Rough figures, taken from calculations and perturbed at random

Formula	Symmetry	System	Theory	Remark	Result
monoclinic hafnium oxide	-	Lu on the Hf site paired with Zr on the Hf site	approximate HSE06 hybrid DFT	-	pairing energy (> 0 is attractive) for neutral pair from neutral constituents -0.09 eV
sapphire (alumina)	-	F on the O site paired with an O-site vacancy	approximate HSE06 hybrid DFT	F_O–v_O(-2) has rearranged away from the named sites	pairing energy (> 0 is attractive) for F$_\text{O}^{-}$ + V$_\text{O}^{-}$ -> (F$_\text{O}$-V$_\text{O}$)$^{2-}$ 1.36 eV
MgO (magnesium oxide)	Fm$\bar{3}$m, #225	Al on the Mg site paired with Ti on the Mg site	approximate HSE06 hybrid DFT	-	pairing energy (> 0 is attractive) for Al$_\text{Mg}^{+}$ + Ti$_\text{Mg}^{2+}$ -> (Al$_\text{Mg}$-Ti$_\text{Mg}$)$^{3+}$ -0.98 eV
wurtzite GaN	P63mc	Al on Ga's site next to a vacancy of N	approximate HSE06 hybrid DFT	-	(+/0) level relative to the valence band maximum 2.8 eV
ordered Hf$_{0.5}$Zr$_{0.5}$O$_{2}$	Pc, #7	Al on the Zr site paired with N on the O site, an ordered alloy	approximate HSE06 hybrid DFT	-	(3+/+) level relative to the valence band maximum 1.74 eV
baddeleyite (zirconia)	-	Ge on the Zr site paired with La on the Zr site	approximate HSE06 hybrid DFT	-	(0/-) level relative to the valence band maximum 0.84 eV
diamond cubic silicon	-	substitutional B paired with an interstitial C atom	approximate HSE06 hybrid DFT	-	pairing energy (> 0 is attractive) for B$_\text{Si}^{-}$ + C$_\text{i}^{+}$ + h⁺ -> (B$_\text{Si}$-C$_\text{i}$)$^{+}$ 1.79 eV
wurtzite AlN	P63mc	Li on Al's site next to interstitial H	approximate HSE06 hybrid DFT	-	(-/3-) level relative to the valence band maximum 5.21 eV